Surrogate-model predictions

Q: What does ML-predicted HSE06 give for a Cr interstitial next to interstitial Li in m-HfO2?
A: The Fermi-level-dependent binding energy at the conduction band's bottom is 0.28 eV.